Approximate values from a learned model for possibly hypothetical materials:

Si–a-TiO1.71P0.19 interface by ML-r2SCAN with hybrid band edges (remark: a learned potential made the glass; this method failed a lab check) => barrier height for electrons going from the semiconductor to the insulator 0.38 eV
4H-SiC–a-Sn0.6Si0.4O2 interface by ML-r2SCAN with hybrid band edges (remark: a learned potential made the glass; this method failed a lab check) => barrier height for electrons going from the semiconductor to the insulator -0.93 eV
GaN–a-Ta0.8Tb0.2O2.3 interface by ML-r2SCAN with hybrid band edges (remark: a learned potential made the glass; this method failed a lab check; 4f levels left out) => barrier height for electrons going from the semiconductor to the insulator 1.44 eV
amorphous Lu0.8Si0.2O1.6 on InGaAs2 by ML-r2SCAN with hybrid band edges (remark: a learned potential made the glass; this method failed a lab check) => barrier height for electrons going from the semiconductor to the insulator 3.01 eV